a-Nb$_{0.8}$Mg$_{0.2}$O$_{1.6}$N$_{0.4}$ on top of 1L MoTe$_{2}$
functional: ML-r²SCAN with hybrid band edges
remark: a learned potential made the glass; this method failed a lab check
electron barrier: -0.06 eV

amorphous Er0.7Ca0.3O1.85 on GaN
functional: ML-r²SCAN with hybrid band edges
remark: a learned potential made the glass; this method failed a lab check; 4f levels left out
electron barrier: 1.64 eV